Machine-learning estimates, not calculations

crystal; theory; remark; work of separation W_sep [J/m²]
Pm-3m TbMg(111) on Pm-3m TiIr3(110); ML-predicted r2SCAN+rVV10; -; 4.05
cubic AlSb (110)/cubic CdSe (110) junction; ML-predicted r2SCAN+rVV10; -; 1.29
P63/mmc K3Sb(10-10) on C2/m SrBi2O4(100); ML-predicted r2SCAN+rVV10; -; 0.2
orthorhombic Ru₂Si (001)/L21 Co₂FeAl (111) junction; ML-predicted r2SCAN+rVV10; -; 4.19
hcp Lu (101̄0)/cubic YSe (100) junction; ML-predicted r2SCAN+rVV10; -; 1.55
C2/c ZnSiO3(110) on Pnnm RuSb2(101); ML-predicted r2SCAN+rVV10; -; 0.89
monoclinic Pt₅Se₄ (001)/orthorhombic InOF (011) junction; ML-predicted r2SCAN+rVV10; this method failed a lab check: work of separation; 0.62
fluorite-type PtIn₂ (110)/cubic Ir (100) junction; ML-predicted r2SCAN+rVV10; -; 3.58
pyrite-type PtAs₂ (110)/tetragonal GeO₂ (110) junction; ML-predicted r2SCAN+rVV10; -; 0.93
cubic HfN (100)/rhombohedral KLaTe₂ (101̄4) junction; ML-predicted r2SCAN+rVV10; this method failed a lab check: work of separation; 0.84
CaCu5-type YCo₅ (112̄1)/cubic CdTe (110) junction; ML-predicted r2SCAN+rVV10; this method failed a lab check: work of separation; 1.79
AlB2-type YSi₂ (101̄1)/orthorhombic PdSi (101) junction; ML-predicted r2SCAN+rVV10; -; 1.91
Ir (111) on TaN (101̄0) (tungsten carbide type); ML-predicted r2SCAN+rVV10; this method has passed no lab check, and failed one on pairs that react; 2.67
body-centered tetragonal In (101)/orthorhombic Na₂S₅ (110) junction; ML-predicted r2SCAN+rVV10; this method failed a lab check: work of separation; 0.38
orthorhombic Ir₂Si (001)/monoclinic NdNbO₄ (221̄) junction; ML-predicted r2SCAN+rVV10; this method failed a lab check: work of separation; 1.34
C15 MgCu₂ (100)/sulvanite-type Cu₃VSe₄ (100) junction; ML-predicted r2SCAN+rVV10; this method failed a lab check: work of separation; 1.2
tetragonal TiSb₂ (110)/tetragonal CuAl₂ (211) junction; ML-predicted r2SCAN+rVV10; -; 1.91
β′-NbRu (110)/defect chalcopyrite ZnAl₂Se₄ (100) junction; ML-predicted r2SCAN+rVV10; this method failed a lab check: work of separation; 1.87
Rh(001) on CeO2(110) (fluorite structure); ML-predicted r2SCAN+rVV10; this method failed a lab check: a work of adhesion's change between two substrates; 1.96
stannite Cu₂CdGeTe₄ (110)/cubic InAs (110) junction; ML-predicted r2SCAN+rVV10; -; 0.73
hexagonal TaS₂ (0001)/hexagonal LaCu₂ (0001) junction; ML-predicted r2SCAN+rVV10; -; 2.46
Im-3m W(110) on Imma BaAg2(112); ML-predicted r2SCAN+rVV10; -; 2.49
P21212 Pd7Se4(010) on I4/mcm Mo2B(101); ML-predicted r2SCAN+rVV10; -; 3.77
cubic ZrMo₂ (100)/defect chalcopyrite ZnAl₂Se₄ (001) junction; ML-predicted r2SCAN+rVV10; this method failed a lab check: work of separation; 2.52
orthorhombic TiP₂S₆ (100)/defect chalcopyrite ZnAl₂Se₄ (100) junction; ML-predicted r2SCAN+rVV10; -; 0.34
fluorite-type NiSi₂ (110)/cubic Ir (110) junction; ML-predicted r2SCAN+rVV10; -; 5
Cmce Ga(111) on P-3m1 TiS2(0001); ML-predicted r2SCAN+rVV10; this method failed a lab check: work of separation; 0.95
C49 ZrSi₂ (001)/hcp Os (0001) junction; ML-predicted r2SCAN+rVV10; -; 4.13
cubic TaN (100)/rutile IrO₂ (100) junction; ML-predicted r2SCAN+rVV10; -; 4.59
orthorhombic Ir₂Si (001)/fcc Pd (100) junction; ML-predicted r2SCAN+rVV10; -; 3.73
tetragonal Ta₂Se (001)/cubic Ta₃Al₂C (100) junction; ML-predicted r2SCAN+rVV10; -; 1.38
P42/mnm MoO2(100) on Fddd RuAl2(101); ML-predicted r2SCAN+rVV10; this method failed a lab check: work of separation; 2.18